Surrogate-model predictions

estimated HSE06 run on zircon-type ZrSiO4, nearest-neighbor pair of an O atom at an interstitial site and La at a Zr site finished: pair binding energy for a Fermi level at the valence band's top = 0.92 eV
estimated HSE06 run on α-quartz SiO2, Cu at an interstitial site adjacent to a single K interstitial finished: binding energy (positive if they attract) (Fermi level at the conduction band's bottom) = 0.01 eV
ML-estimated HSE06 run on hexagonal La2O3, Si replacing a La atom next to W at a La site finished: energy lowering upon pairing, Si_La(-1) + W_La(-2) → Si_La–W_La(-3) = 0.72 eV
surrogate HSE06 run on diamond (C), one P atom in place of a host C atom and Cl at a site normally held by C on neighbouring sites finished: binding energy, neutral complex from neutral partners = 2.14 eV
estimated HSE06 run on InGaZnO4 (P2/m), germanium substituting for indium beside beryllium on the gallium site, an ordered alloy finished: binding energy (attraction positive) for Be_Ga(0) + Ge_In(+1) → Be_Ga–Ge_In(+1) = 0.05 eV
ML-estimated HSE06 run on wurtzite GaN, interstitial C next to interstitial H finished: binding energy (positive if they attract) (C_i(0) + H_i(-1) → C_i–H_i(-1)) = 1.94 eV
ML-estimated HSE06 run on α-Al2O3 (R-3c), complex of calcium at an aluminum site and copper replacing an aluminum atom finished: binding energy (positive if they attract) (Fermi level at mid-gap) = -0.17 eV
ML-estimated HSE06 run on 4H-SiC, O interstitial immediately neighbouring N substituting for Si finished: binding energy (positive if they attract) (N_Si(+1) + O_i(0) → N_Si–O_i(+1)) = 1.4 eV
ML-predicted HSE06 run on monoclinic ZrO2, nearest-neighbor pair of Mn on the Zr site and an Ag_Zr substitution finished: pair binding energy (Ag_Zr(-3) + Mn_Zr(-2) → Ag_Zr–Mn_Zr(-5)) = -0.95 eV
ML-predicted HSE06 run on quartz-type GeO2, F on O's site next to Ta on Ge's site finished: binding energy (positive if they attract) (F_O(-1) + Ta_Ge(+1) → F_O–Ta_Ge(0)) = 1.5 eV
surrogate HSE06 run on bixbyite Sc2O3, complex of the Y_Sc substitutional defect and the Ga_O substitutional defect at nearest-neighbour separation finished: neutral complex dissociation energy = 0.31 eV
ML-predicted HSE06 run on HfZrO4 (Pc), Zn on the Hf sublattice directly beside Ta at a site normally held by Hf, an ordered alloy finished: binding energy of the complex formed via Ta_Hf(-3) + Zn_Hf(-2) → Ta_Hf–Zn_Hf(-5) = -0.55 eV
ML-estimated HSE06 run on rock-salt MgO, Ni_i defect paired with the Re-on-Mg substitution at nearest-neighbour distance finished: complex binding energy, Re_Mg(+2) + Ni_i(+2) → Re_Mg–Ni_i(+4) = -1.49 eV
ML-estimated HSE06 run on zinc-blende BAs, Co_i-N_i pair finished: binding energy of the neutral pair = 2.28 eV
ML-HSE06 run on beta-Ga2O3, Cu_Ga-V_Ga complex finished: fixed-charge binding energy (q = -5) = -1.45 eV
surrogate HSE06 run on α-Ge, Si substituting for Ge and a single Be atom replacing Ge side by side finished: binding energy of the complex formed via Be_Ge(-2) + Si_Ge(0) → Be_Ge–Si_Ge(-2) = -0.11 eV
estimated HSE06 run on bixbyite Y2O3, P on Y's site next to interstitial H finished: binding energy (positive if they attract) (P_Y(+2) + H_i(+1) → P_Y–H_i(+3)) = 0.4 eV
ML-HSE06 run on c-Si, nearest-neighbour configuration of an empty Si lattice site and the Al-on-Si substitution finished: energy lowering upon pairing, Al_Si(-1) + v_Si(+1) → Al_Si–v_Si(0) = 1.61 eV
ML-HSE06 run on monoclinic HfO2 (P21/c), Be replacing a Hf atom paired with a Ti_Hf substitution finished: binding energy at E_F = the host's own trapped hole's level = 0.26 eV
ML-HSE06 run on wurtzite ZnO, one Hf atom in place of a host Zn atom next to one Si atom in place of a host Zn atom finished: binding energy (positive if they attract) (Hf_Zn(+2) + Si_Zn(+2) + e⁻ → Hf_Zn–Si_Zn(+3)) = -1.28 eV
ML-predicted HSE06 run on wurtzite AlN, Re occupying one Al site adjacent to a single Co interstitial finished: charge-conserving binding energy for Re_Al(-1) + Co_i(0) → Re_Al–Co_i(-1) = 1.36 eV
estimated HSE06 run on zinc-blende InP, nearest-neighbor pair of a nitrogen interstitial and magnesium on the indium site finished: pair binding energy at total charge 0 = 0.89 eV
estimated HSE06 run on zinc-blende AlAs (F-43m), C at a site normally held by As and one Ti atom in place of a host Al atom on neighbouring sites finished: neutral complex dissociation energy = 1.49 eV
ML-HSE06 run on BN (F-43m), interstitial Be atom immediately neighbouring the S-on-N substitution finished: energy gain upon S_N(+1) + Be_i(0) → S_N–Be_i(+1) = 0.29 eV
ML-predicted HSE run on 2H-tungsten disulfide (P6₃/mmc), vanadium interstitial paired with W-site Ti finished: pairing energy (positive if bound) for neutral pair from neutral constituents = 3.35 eV
estimated HSE06 run on bixbyite In2O3 (Ia-3), Ti on the In site beside As substituting for O finished: binding energy (positive if they attract) (As_O(-1) + Ti_In(+1) → As_O–Ti_In(0)) = 0.81 eV
estimated HSE06 run on zinc-blende GaAs (F-43m), substitutional Ba on the Ga site adjacent to one La atom in place of a host Ga atom finished: binding energy (positive if they attract) (Ba_Ga(-1) + La_Ga(0) → Ba_Ga–La_Ga(-1)) = 0.08 eV
ML-estimated HSE06 run on orthorhombic Si2N2O, barium on the silicon site paired with the nitrogen vacancy finished: binding energy with pair and constituents neutral = 5.04 eV
ML-HSE06 run on zinc-blende ZnS (F-43m), Cl on S's site next to Sn on Zn's site finished: Fermi-level-dependent binding energy at the conduction band's bottom = 1.53 eV
estimated HSE06 run on cuprite Cu2O, Be atom occupying a Cu site next to Na on the Cu site finished: pair binding energy at total charge +1 = 0.4 eV
ML-predicted HSE06 run on hafnon, HfSiO4, Ta on Hf's site next to interstitial K finished: binding energy (positive if they attract) (Fermi level at the conduction band's bottom) = 0.4 eV
ML-HSE06 run on ceria (CeO2), Mg on the Ce sublattice and Li at an interstitial site side by side finished: pair binding energy at total charge +1 = 0.77 eV